A fitted model's guesses for materials that may not exist (not simulated directly):

At the ML-r2SCAN meta-GGA level, Ti₂Fe₃CoO₈ [R3m] shows a bulk modulus of 188 GPa.

According to ML-r2SCAN meta-GGA, Li₂La₃ZnRh [P6₃/mmc] has a bulk modulus of 36.8 GPa.

According to ML-r2SCAN+rVV10, InAu₃N₄ [Fm3̄m] has a bulk modulus of 169 GPa.

At the ML-r2SCAN+rVV10 level, NiPt₃O₈ [R3̄m] shows a bulk modulus of 92 GPa.

At the ML-r2SCAN meta-GGA level, Sr₂PdCuIn₄ [Amm2] shows a bulk modulus of 50.1 GPa.

At the ML-r2SCAN meta-GGA level, La₂In₅AgRhAu [P4̄2m] shows a bulk modulus of 77 GPa.

At the ML-r2SCAN meta-GGA level, Be₄Al₇InB₈ [P4̄2m] shows a bulk modulus of 138 GPa.

According to ML-r2SCAN meta-GGA, Ac₂Zr₂InSi₄O [P4/nmm] has a bulk modulus of 91 GPa.

According to ML-DFT (PBEsol), Ir₁₃Cu₁₂Si₁₆ [Pm3̄m] has a bulk modulus of 223 GPa.

According to ML-r2SCAN+rVV10, KLiMn₂ [C2] has a bulk modulus of 16.0 GPa.

According to ML-r2SCAN+rVV10, MgMo4Ni2 [I4/mmm] has a bulk modulus of 201 GPa.

At the ML-r2SCAN meta-GGA level, Sc₅RhPd₄ [P4/mmm] shows a bulk modulus of 127 GPa.